Estimates for ideal, clean interfaces

[surrogate r2SCAN+rVV10] Fm-3m NaF(100) on Pnma PrScO3(100): work of separation (WoS) = 0.75 J/m^2
[surrogate r2SCAN+rVV10] SnO₂(100) on Sr₂Ta₂O₇(010): work of separation (WoS) = 0.6 J/m^2